Machine-learning estimates for real and hypothetical materials

crystal  theory  remark  work of separation [J/m²]
cubic ZrMo2(111)/trigonal TiS2(0001) interface  ML-r2SCAN+rVV10  this method failed a lab check  3.0
Pm-3m NiAl(110) on Pnma Cd2GeAs4(001)  ML-r2SCAN+rVV10  this method failed a lab check  1.3
MgCu2-type YNi2(111)/cubic SrPd2(111) interface  ML-r2SCAN+rVV10  this method failed a lab check  2.6
Cmce KO(111) on F-43m GaAs(110)  ML-r2SCAN+rVV10  this method failed a lab check  0.3